Learned estimates of DFT results for materials that may not exist (not simulated directly):

amorphous As24Ge6Se56S14 by ML-r2SCAN with HSE06's shift (remark: a learned potential made the glass; this method failed a lab check) -> predicted Tauc optical gap 1.7 eV
hexagonal Ag2V2Zr3N2 (P-6m2, no. 187) by ML-r2SCAN meta-GGA -> compression modulus 146 GPa
hexagonal V2ScInN2 (P63/mmc, no. 194), neutral N vacancy defect (Va(N)), N-rich conditions by ML-r2SCAN meta-GGA -> ΔEf 3.7 eV
trigonal Cu6GdLa3Ge6 (P-3m1, no. 164) by ML-r2SCAN meta-GGA -> ħω_p 3.3 eV
monoclinic In2MgCa2 (C2/m, no. 12) by ML-r2SCAN meta-GGA -> ΔHf -0.4 eV atom⁻¹
cubic Ga3Tl2La3O12 (Ia-3d, no. 230) by ML-r2SCAN meta-GGA -> isotopically pure average lattice thermal conductivity at 300 K (r2SCAN, BTE) 5 W/m-K
BaMg7Zr8Sn7O31 (C2) by ML-r2SCAN meta-GGA (remark: without LO-TO splitting) -> highest Γ-point phonon frequency 734 cm^-1
trigonal VInF6 (P3121, no. 152) by ML-r2SCAN+U -> average electron effective mass 20 m0
tetragonal Ir4MnY2K4C2 (P42/nmc, no. 137) by ML-r2SCAN meta-GGA -> compression modulus 37 GPa
MoMnGa8 (Pm-3m) by ML-r2SCAN meta-GGA -> ΔHf -0.1 eV atom⁻¹
hexagonal Ga3PdRhSc3Ge (P-6, no. 174) by ML-r2SCAN meta-GGA -> ΔHf -0.9 eV atom⁻¹
hexagonal titanium (P63/mmc, no. 194), single technetium impurity atom by ML-r2SCAN meta-GGA -> solution energy E_sol (elemental solute reference) 0.0 eV
interface of Hg0.375Zn0.3125Mg0.3125S0.4375Se0.3125Te0.25 with Al0.4375Ga0.5625As0.4375Sb0.5625, coherently strained to (001)-oriented Si0.5Ge0.5 by ML-HSE06 + spin-orbit coupling (remark: this method failed a lab check) -> conduction band offset of Al0.4375Ga0.5625As0.4375Sb0.5625 with respect to Hg0.375Zn0.3125Mg0.3125S0.4375Se0.3125Te0.25 0.7 eV
tetragonal Al2CS (P-4m2, no. 115), Si on the Al site (Si(Al)) by ML-r2SCAN with HSE06 band edges (remark: further charges may be stable) -> transition level ε(1+/0) measured from the VBM 1.1 eV
monoclinic SnLaAg2NaSe5 (Cm, no. 8), (40-1) face by ML-r2SCAN meta-GGA -> surface formation energy 0.3 J m⁻²
amorphous GeTe4 by ML-r2SCAN with HSE06's shift (remark: a learned potential made the glass; this method failed a lab check) -> predicted Tauc optical gap 0.6 eV
Ga (010)/ML SnSe2 contact by ML-r2SCAN+rVV10 -> unrelaxed interfacial cleavage energy 4.6 J m⁻²
tetragonal Si3Ge (112) [diamond structure (110)]/trigonal Sm2O2S (01-11) by ML-r2SCAN+rVV10 with HSE06 band edges (remark: 4f levels left out) -> valence band offset of Si3Ge with respect to Sm2O2S 2.4 eV
rhombohedral MgSrTeSe (R3m, no. 160) by ML-r2SCAN+rVV10 -> average electron effective mass 0.4 m0
cubic Na4TeMo2SeO10 (P213, no. 198) by ML-r2SCAN meta-GGA -> ΔHf -1.8 eV atom⁻¹
Ti2Pd/GaAs (110) Schottky junction by ML-r2SCAN with HSE06 band edges (remark: this method failed a lab check) -> Schottky barrier to the conduction band 0.4 eV
Hg in Pt at 400 K by ML-r2SCAN meta-GGA -> free energy change per solute atom on segregation from the bulk to grain boundaries -0.4 eV
triclinic C16H14AuNO3S (P1, no. 1) by ML-r2SCAN+rVV10 -> effective mass (holes) 7 m0
cubic cesium iodide (Fm-3m, no. 225), (100) face by ML-r2SCAN+rVV10 -> ionization potential 5.7 eV